# ML estimates for possibly hypothetical materials (not first-principles results)

[ML-HSE06] triclinic FeVO4·H2O (P-1, no. 2): clamped-ion dielectric permittivity ε(∞) = 4.00
[ML-HSE06] orthorhombic Ba6NbCoGeO12 (Pnc2, no. 30): clamped-ion dielectric permittivity ε(∞) = 3.80
[ML-PBEsol+U] Mg2Ti11Cr2O24 (C2/m): clamped-ion dielectric permittivity ε(∞) = 6.03
[ML-r²SCAN] monoclinic K3NbO(PO4)2 (P21/c, no. 14): clamped-ion dielectric permittivity ε(∞) = 2.67